At the ML-r2SCAN with HSE06 band edges level, TaRh3 on 4H-SiC (0001) (remark: this method failed a lab check) shows an electron barrier height of 1.72 eV.

According to ML-r2SCAN with HSE06 band edges, PtSn2 on GaAs (110) (remark: this method failed a lab check) has an electron barrier height of 0.77 eV.

At the ML-r2SCAN with HSE06 band edges level, Nb3In on c-BN (110) (remark: this method failed a lab check) shows an electron barrier height of 3.00 eV.

At the ML-r2SCAN with HSE06 band edges level, HfIr3 on CdS (0001) (remark: this method failed a lab check) shows an electron barrier height of -0.18 eV.